Surrogate-model predictions

Crystal	Space group	System	Functional	Remark	Result
4H-SiC	-	vacancy-assisted Na on C sites (with V_C) [+1]	estimated HSE06	-	hopping barrier for long-range diffusion 4.68 eV
Al2O3	R-3c	interstitial Fe atom, q = +4, corundum	ML-predicted r2SCAN	-	rate-limiting migration barrier 4.2 eV
monoclinic HfO2	-	single P atom replacing Hf and a single Cr interstitial on neighbouring sites	estimated HSE06	-	defect-pair binding energy for P_Hf(-3) + Cr_i(-1) → P_Hf–Cr_i(-4) 1.33 eV
alpha-quartz SiO2	-	Li_i interstitial beside a Li_i interstitial	surrogate HSE06	shallow levels aren't counted	(+2/0) level measured from the valence band maximum 4.97 eV